Approximate values from a learned model for possibly hypothetical materials

Compound; Symmetry; Method; Predicted Eg [eV]
trigonal ordered W0.5Mo0.5Te0.5S0.5P; P3m1, no. 156; ML-r2SCAN+rVV10; 0.09